Calculated results with some random noise added

Within approximate HSE06, an interstitial N atom with one F atom in place of a host O atom as its nearest neighbour in m-HfO2 (remark: F_O–N_i(-2) can rearrange into a lower defect; F_O–N_i can rearrange into a lower defect) is found to have a E(0/-2) − E_VBM of 3.92 eV. The interstitial As atom with charge -1 in wurtzite GaN was studied in approximate r2SCAN (remark: In r2SCAN a form with the displaced host atom further from the guest, or the host further rearranged, lies up to 0.3 eV below the lowest compact form), where its migration barrier (within the (0 0 1) plane) equals 1.65 eV. Within approximate HSE06, Ga substituting for As and B on the Ga sublattice on neighbouring sites in zinc-blende GaAs (F-43m) (remark: B_Ga–Ga_As can rearrange into a lower defect) is found to have an energy lowering upon pairing, B_Ga(0) + Ga_As(+1) → B_Ga–Ga_As(+1) of 0.46 eV. Within approximate HSE06, a nearest-neighbor pair of Si at a Ge site and S in place of one Ge atom in diamond-cubic Ge (Fd-3m) (remark: at or just beyond a band edge in HSE06) is found to have an energy of the 0/-1 transition above the valence band top of 0.42 eV. Within approximate HSE06, the nearest-neighbour configuration of the Si-on-Zr substitution and N occupying one O site in monoclinic ZrO2 (P21/c) is found to have a binding energy of the pair in charge state -1 of 0.34 eV. The Al_Zn-F_i pair in InGaZnO4 (P2/m) (an ordered alloy) was studied in approximate HSE06 (remark: the host may rearrange around Al_Zn–F_i(+1); F_i can rearrange into a lower defect), where its binding energy (positive if they attract) (Al_Zn(+1) + F_i(0) → Al_Zn–F_i(+1)) equals 0.63 eV. Within approximate HSE06, substitutional Ga on the Al sublattice in alpha-Al2O3 (R-3c) is found to have a ε(+1/0) − E_V of 0.54 eV. Within approximate HSE06, the C_Si-P_Si pair in 4H-SiC is found to have a binding energy (positive if they attract) (between neutral defects) of 0.08 eV. Tungsten in place of one hafnium atom in Hf0.5Zr0.5O2 in hafnia's polar orthorhombic form, with Hf and Zr in alternate (001) planes was studied in approximate HSE06, where its ε(+2/+1) above the valence band maximum equals 2.96 eV. The 1NN complex of Ge occupying one Si site with the O_i defect in diamond cubic Si was studied in approximate HSE06, where its binding energy of the complex formed via Ge_Si(0) + O_i(0) → Ge_Si–O_i(0) equals 0.04 eV.